{"formula": "amorphous Ga0.8Si0.2O1.16N0.29 on SiGe3", "xc": "ML-r2SCAN with hybrid band edges", "remark": "a learned potential made the glass; this method failed a lab check", "CBM of Ga0.8Si0.2O1.16N0.29 relative to SiGe3 [eV]": 0.47}
{"formula": "In0.7Hf0.3O1.65/4H-SiC stack", "xc": "ML-r2SCAN with hybrid band edges", "remark": "a learned potential made the glass; this method failed a lab check", "CBM of In0.7Hf0.3O1.65 relative to 4H-SiC [eV]": -1.65}
{"formula": "Al0.6Zr0.4O1.7/WSe2 monolayer stack", "xc": "ML-r2SCAN with hybrid band edges", "remark": "a learned potential made the glass; this method failed a lab check", "CBM of Al0.6Zr0.4O1.7 relative to WSe2 [eV]": 1.34}
{"formula": "amorphous Si0.9Sc0.1S1.95 on InAlAs2", "xc": "ML-r2SCAN with hybrid band edges", "remark": "a learned potential made the glass; this method failed a lab check", "CBM of Si0.9Sc0.1S1.95 relative to InAlAs2 [eV]": 1.92}
{"formula": "Mg2Nb2O7/SiGe stack", "xc": "ML-r2SCAN with hybrid band edges", "remark": "a learned potential made the glass; this method failed a lab check", "CBM of Mg2Nb2O7 relative to SiGe [eV]": 1.07}
{"formula": "Tm0.9Zn0.1O1.45/SiGe3 stack", "xc": "ML-r2SCAN with hybrid band edges", "remark": "a learned potential made the glass; this method failed a lab check; 4f levels left out", "CBM of Tm0.9Zn0.1O1.45 relative to SiGe3 [eV]": 2.19}
{"formula": "amorphous Ti0.7Hf0.3O1.22N0.52 on 4H-SiC", "xc": "ML-r2SCAN with hybrid band edges", "remark": "a learned potential made the glass; this method failed a lab check", "CBM of Ti0.7Hf0.3O1.22N0.52 relative to 4H-SiC [eV]": -0.75}
{"formula": "Hf0.6Ca0.4O1.6/Ge7Sn stack", "xc": "ML-r2SCAN with hybrid band edges", "remark": "a learned potential made the glass; this method failed a lab check", "CBM of Hf0.6Ca0.4O1.6 relative to Ge7Sn [eV]": 3.25}